Calculated results with some random noise added

ordered ferroelectric Hf0.5Zr0.5O2, sodium hopping between interstitial positions, 1+ charge state | approximate r2SCAN | E_m along [1 0 0]: 2.14 eV
monoclinic hafnium oxide, hafnium-vacancy-assisted migration of hafnium-site strontium, 6- charge state | approximate r2SCAN (remark: The guest and the vacancy have formal charges of one sign, so they may repel, and be kept together only by the definition) | migration energy barrier E_m parallel to the (1 0 0) plane: 2.73 eV
MgO in Fm-3m, S migration by the vacancy mechanism, rock-salt, on O's site, paired with a vacancy of O, charge 0 | approximate r2SCAN | migration barrier in all three dimensions: 5.27 eV
diamond-cubic germanium, calcium hopping between interstitial positions, 2+ charge state | approximate HSE06 | migration barrier in all three dimensions: 1.28 eV
zinc-blende gallium phosphide, germanium hopping between interstitial positions, neutral charge state | approximate HSE06 | migration barrier in all three dimensions: 0.65 eV
tetragonal strontium titanate, fluorine hopping between interstitial positions, 1+ charge state | approximate r2SCAN (remark: r2SCAN's barrier changed by +0.56 eV from the smaller supercell to the larger, so it may not be converged in the cell's size; At the highest saddle the closed shell isn't the lowest electronic state) | migration barrier in all three dimensions: 2.69 eV
4H-silicon carbide, aluminum hopping between interstitial positions, 1+ charge state | approximate r2SCAN | migration energy barrier E_m parallel to the (0 0 1) plane: 1.05 eV
orthorhombic yttrium fluoride, potassium hopping between interstitial positions, 1+ charge state | approximate r2SCAN | E_m along [0 1 0]: 0.78 eV
rhombohedral lanthanum aluminate, sodium hopping between interstitial positions, 1+ charge state | approximate r2SCAN | migration barrier in all three dimensions: 1.09 eV
ordered zinc-blende In0.5Ga0.5As, ruthenium hopping between interstitial positions, 2+ charge state | approximate HSE06 (remark: At the highest saddle the closed shell isn't the lowest electronic state; If the spin changes on the way, to 2 unpaired electrons, the barrier in r2SCAN could be as low as 0.74 eV; If the spin changes on the way, to 2 unpaired electrons, the barrier in HSE06 could be as low as 0.81 eV) | migration energy barrier E_m parallel to the (0 0 1) plane: 1.22 eV
WS2 in P63/mmc, Be migration by the interstitial mechanism, bulk 2H, charge +2 | approximate r2SCAN | migration energy barrier E_m parallel to the (0 0 1) plane: 0.64 eV
hcp titanium, titanium-vacancy-assisted migration of titanium-site silicon | approximate r2SCAN | migration energy barrier E_m parallel to the (0 0 1) plane: 1.19 eV